These notes report only estimates from a machine-learned model of what the named methods would give, not calculations or measurements. Some random noise has been added.

As for the 1NN complex of an extra Pd atom between lattice sites with the As_Be substitutional defect in wurtzite BeO, the binding energy (energy released when two neutral defects form a neutral pair) with surrogate HSE06 comes out at about 2.78 eV.
For a system consisting of the first-neighbour pair formed by the Ru interstitial and substitutional Bi on the N site in GaN (P63mc), the surrogate HSE06 neutral binding energy (referenced to the two isolated neutral defects, positive if pairing is favoured) is 1.2 eV.
Note on interstitial Pd in the first coordination shell of an extra Zr atom between lattice sites in polar orthorhombic HfO2 (remark: all defects neutral): defect-pair binding energy with surrogate HSE06 is about 1.6 eV.
In surrogate HSE06, the pairing energy (isolated neutral defects minus neutral pair, positive if bound) associated with a pair of adjacent defects in GeO2 (P42/mnm) comprising the Cu_i defect and interstitial Cl is about 2.3 eV.
The short answer is that the surrogate HSE06 defect-defect binding energy for the Au interstitial and Si at a site normally held by O in adjacent positions in the monoclinic HfO2 lattice (remark: all defects neutral) is about 2.1 eV.
Q: What is the surrogate HSE06 neutral-state binding energy for a complex of F at a site normally held by O and the S-on-O substitution at nearest-neighbour separation in In2O3 (Ia-3)? A: -0.14 eV.
With exchange and correlation described by surrogate HSE06, the neutral complex binding energy for Mg at a site normally held by Zn and the Ni interstitial on neighbouring sites in ZnSe is about 0.9 eV.
For the neutral-pair binding energy for the Cl-on-As substitution next to the Mg-on-B substitution in BAs (F-43m), the surrogate HSE06 value is 3.5 eV.
For Sb at a site normally held by B and the Hf_i defect on neighbouring sites in zinc-blende BAs, surrogate HSE06 gives the pair binding energy (neutral charge states, negative if unbound) as -0.5 eV.
In the surrogate HSE06 description of substitutional As on the Si site adjacent to Mn substituting for Si in orthorhombic Si2N2O, the complex binding energy (sum of the two neutral formation energies minus that of the neutral pair) is about 5.0 eV.
The predicted pairwise binding energy for the first-neighbour pair formed by the Sc_i defect and the F_i defect in Al2O3 (C2/m) (remark: all defects neutral), using surrogate HSE06, is 5.8 eV.
Our surrogate HSE06 estimate of the defect-pair binding energy (all species neutral, positive for attraction) for the nearest-neighbour configuration of substitutional Na on the Al site and an interstitial H atom in Al2O3 (R-3c) is 6.5 eV.
Applied to Y occupying one Ti site in the first coordination shell of As occupying one O site in tetragonal SrTiO3, surrogate HSE06 gives the pair binding energy (neutral charge states, negative if unbound) as 0.72 eV.
